Machine-learning estimates, not calculations

film of NiGe(101) (Pnma) on AlAs(111)A (F-43m) by estimated r2SCAN+rVV10 (remark: this method failed a lab check: work of separation) → work of separation 1.6 J m⁻²
Fd-3m YNi2(110) on Pnma Pt2Ge3(100) by estimated r2SCAN+rVV10 → work of separation 3.5 J m⁻²
R-3m KTbS2(0001) on I41/amd TbVO4(100) by estimated r2SCAN+rVV10 → work of separation 0.33 J m⁻²
film of Zr(10-11) (P63/mmc) on Al5C3N(0001) (P63/mmc) by estimated r2SCAN+rVV10 (remark: this method failed a lab check: work of separation) → work of separation 2.67 J m⁻²
I4/mmm Ba2ZrO4(001) on P4/nmm LaSF(001) by estimated r2SCAN+rVV10 → work of separation 0.67 J m⁻²
film of LiTl(110) (Pm-3m) on Fe3C(010) (Pnma) by estimated r2SCAN+rVV10 → work of separation 2.06 J m⁻²
AgMg(110) coating on NiSi(210) by estimated r2SCAN+rVV10 (remark: this method has passed no lab check, and failed one on pairs that react) → work of separation 2.43 J m⁻²
film of Ir(111) (Fm-3m) on Si3Ge(112) (P-4m2) [diamond structure (110)] by estimated r2SCAN+rVV10 (remark: this method failed a lab check: work of separation) → work of separation 4.27 J m⁻²
film of SrTl(110) (Pm-3m) on RbHoS2(10-14) (R-3m) by estimated r2SCAN+rVV10 (remark: this method failed a lab check: work of separation) → work of separation 0.87 J m⁻²
film of FePt(001) (P4/mmm) on Sc4C3(100) (I-43d) by estimated r2SCAN+rVV10 (remark: this method failed a lab check: work of separation) → work of separation 3.05 J m⁻²
film of Ni3P(110) (I-4) on BaS(100) (Fm-3m) by estimated r2SCAN+rVV10 (remark: this method failed a lab check: work of separation) → work of separation 0.94 J m⁻²
film of MoGe2(101) (Pnma) on La10Si8O3(10-10) (P6/mmm) by estimated r2SCAN+rVV10 → work of separation 2.63 J m⁻²
Fm-3m LaTe(100) on Fm-3m MgS(100) by estimated r2SCAN+rVV10 (remark: this method failed a lab check: work of separation) → work of separation 0.56 J m⁻²
film of Nb3S4(10-10) (P63/m) on Rh(111) (Fm-3m) by estimated r2SCAN+rVV10 → work of separation 2.47 J m⁻²
film of RuO2(101) (P42/mnm) on KDyS2(0001) (R-3m) by estimated r2SCAN+rVV10 (remark: this method failed a lab check: work of separation) → work of separation 0.41 J m⁻²
film of NbIr(110) (P4/mmm) on ErMg(110) (Pm-3m) by estimated r2SCAN+rVV10 → work of separation 3.49 J m⁻²